| crystal | symmetry | case | method | remark | result |
|---|---|---|---|---|---|
| 6H-SiC(000-1)/WNi4 interface | - | - | ML-r2SCAN with HSE06 band edges | this method failed a lab check | E_c − E_F at the interface 1.13 eV |
| CaCr4(PO4)4 | P1 | - | ML-r2SCAN+U | - | incompressibility 86 GPa |
| AgScTe2 | P-3m1 | - | ML-r2SCAN+rVV10 | - | hole effective mass m_p* 0.270 m_0 |
| Na3NdBr6 | R-3 | - | ML-r2SCAN+rVV10 | - | incompressibility 19.5 GPa |
| tetragonal Sc3AlZnCu5 | P4/mmm | - | ML-r2SCAN, quasi-harmonic to first order | - | α_V/3 at room temperature (r2SCAN) 14.7 10⁻⁶/K |
| non-crystalline Ge26Sb25Te29Se20 | - | - | ML-r2SCAN+rVV10 | a learned potential made the glass | modulus of elasticity 25.1 GPa |
| rhombohedral BiIn2Te4(0001) surface | R-3m | - | ML-r2SCAN+rVV10 | - | vacuum work function 4.27 eV |
| rhombohedral Sn3Ag2Al7 | R-3m | - | ML-r2SCAN | without LO-TO splitting | highest phonon wavenumber at q = 0 (without LO–TO splitting) 339 cm-1 |
| monoclinic Tl2NiOsO6 | P21/c | - | ML-r2SCAN | - | average electron effective mass 1.35 m_0 |
| Mg4GeSi | R-3m | Ge vacancy | ML-DD-RSH-CAM | further charges may be stable | acceptor level (-/0) above E_v 0.78 eV |
| triclinic K3ZnGe9As11 | P1 | - | ML-r2SCAN+rVV10 | - | average electron effective mass 0.45 m_0 |
| c-BN(001)/Pd5B2 interface | - | - | ML-r2SCAN | - | interfacial energy 4.23 J/m2 |
| amorphous SiO2/HfO2 with an oxide layer of 75% Ti and 25% Eu | - | - | ML-r2SCAN | a learned potential made the glass; this method failed a lab check; the HfO2 is largely crystalline | ΔVt -0.143 V |
| orthorhombic CsNaNbOF5 | Pbcn | - | ML-r2SCAN | - | average electron effective mass 32 m_0 |
| tetragonal Ta2NiB2 | P4/mbm | - | ML-r2SCAN | - | electron-phonon resistivity at 300 K 35.7 μΩ cm |
| monoclinic KNaLa2V2O8 | P21/m | - | ML-r2SCAN | without LO-TO splitting | highest phonon wavenumber at q = 0 (without LO–TO splitting) 846 cm-1 |